ML-HSE06+SOC gives In0.8125Ga0.1875As/In0.25Al0.75As0.375Sb0.625 on InP(001) (remark: this method failed a lab check) a conduction-band edge of In0.25Al0.75As0.375Sb0.625 above that of In0.8125Ga0.1875As of 1.10 eV. ML-HSE06+SOC predicts that In0.5Al0.1875Ga0.3125As/GaAs0.875P0.125 on AlAs(001) (remark: this method failed a lab check) has a conduction-band edge of GaAs0.875P0.125 above that of In0.5Al0.1875Ga0.3125As of 0.26 eV. ML-HSE06+SOC predicts that the In0.6875Ga0.3125As0.4375Sb0.5625–AlSb heterointerface, coherently strained to (001)-oriented AlSb (remark: this method failed a lab check) has a conduction-band edge of AlSb above that of In0.6875Ga0.3125As0.4375Sb0.5625 of 1.12 eV. ML-HSE06+SOC predicts that the Si0.65625Ge0.21875Sn0.125–Si heterointerface, coherently strained to (001)-oriented GaAs (remark: this method failed a lab check) has a conduction-band edge of Si above that of Si0.65625Ge0.21875Sn0.125 of -0.43 eV.